All values below are estimates from a machine-learned model of what the named method would give, not calculations or measurements. Some random noise has been added.

This section concerns Sr(001) on rock salt-type TiC(001) with C at 3.6 atoms per nm² trapped beneath the film (remark: this method has passed no lab check, and failed one on pairs that react), whose relaxed work of separation (cost per unit area of detaching the film, with the impurity on the more favourable face) in ML-estimated r2SCAN+rVV10 is about 1.5 J/m2.
In ML-estimated r2SCAN, the relaxed work of separation (impurity left on the energetically preferred surface) associated with Pt(001) in contact with sinoite-type Si2N2O(110) across an interface containing Cl at an areal density of 6.9 nm^-2 (remark: not checked against measurements) is 0.26 J/m2.
The predicted neutral binding energy (referenced to the two isolated neutral defects, positive if pairing is favoured) for bixbyite Y2O3 with a single Bi atom replacing O sitting right next to Nb occupying one Y site, using ML-estimated HSE06, is 3.6 eV.
For H at an interstitial site adjacent to the Zn interstitial in Si3N4 (remark: all defects neutral), the pair binding energy expected from ML-estimated HSE06 is 1.6 eV.
Our ML-estimated r2SCAN+rVV10 estimate of the work of separation after relaxation for W(110) on rock salt-type MgO(001) with an amount of Cl equivalent to 1.00 ML where the two meet (remark: this method failed a lab check: a work of adhesion's change between two substrates) is about 0.98 J/m2.
For the relaxed work of separation (impurity left on the energetically preferred surface) for the Ag(111)/baddeleyite-type HfO2(111) boundary decorated with 8.2e14 atoms/cm² of B (remark: not checked against measurements), the ML-estimated r2SCAN value is about 0.78 J/m².
Applied to the nearest-neighbour configuration of the H interstitial and a single Co atom replacing Cu in cuprite Cu2O, ML-estimated HSE06 gives the pair stabilization energy (energy saved by combining two neutral defects into a neutral complex) as 1.7 eV.
If you need the association energy (energy released on pairing, with all species neutral) for the nearest-neighbour pair of Sn at a site normally held by La and a single Au atom replacing Al in LaAlO3, ML-estimated HSE06 gives about 3.74 eV.
Turning to Ga occupying one Si site at an interface site in the Sr (fcc)/Si(001) stack (remark: an idealized interface), the ML-estimated r2SCAN minimum segregation energy (interface minus semiconductor interior, at the most favourable site) amounts to -1.30 eV.
Here the binding energy (cost of moving the two defects far apart, all species neutral) for Ru on the Ga sublattice paired with the C_P substitutional defect at nearest-neighbour distance in GaP is given by ML-estimated HSE06 as about -0.06 eV.
For the H-on-Si substitution directly beside Sn occupying one Ge site in SiGe, ordered as zinc blende (the real alloy is random) (remark: all defects neutral), the pairwise binding energy expected from ML-estimated HSE06 is about 0.9 eV.
If ML-estimated HSE06 is used for a vacancy left by a missing W atom in WSe2 (P63/mmc) after capturing the Ni interstitial, the resulting pair stabilization energy (energy saved by combining two neutral defects into a neutral complex) is 2.9 eV.
Question: For an interface between PdCu3 (relaxed from COD 5910109) and Si(110) containing an interstitial Ti atom (remark: an idealized interface), what is the segregation energy in ML-estimated r2SCAN? Answer: about -2.5 eV.
The ML-estimated HSE06 data give the neutral complex binding energy for substitutional Na on the Al site paired with Cr at an interstitial site at nearest-neighbour distance in θ-Al2O3 as about 8.24 eV.
For N at an interstitial site directly beside a single W atom replacing Al in wurtzite AlN, the ML-estimated HSE06 neutral-pair binding energy (positive when the pair is more stable than its separate neutral parts) is 2.1 eV.
As for Cd(0001) on litharge-type SnO(001) with S at 1/2 monolayer coverage trapped beneath the film (remark: this method failed a lab check: a work of adhesion's change between two substrates), the interfacial work of separation (both surfaces relaxed, impurity retained by the one that binds it more strongly) with ML-estimated r2SCAN+rVV10 comes out at 0.5 J/m2.
Applied to SiGe with the Au-on-Si substitution sitting right next to the In_Si substitutional defect (remark: all defects neutral), ML-estimated HSE06 gives the pairwise binding energy as 0.11 eV.
ML-estimated r2SCAN | the Au(001)/TaC(001) (rock salt structure) interface after the addition of an amount of C equivalent to 1.11 ML (remark: not checked against measurements) | relaxed interfacial work of separation | 0.32 J/m²
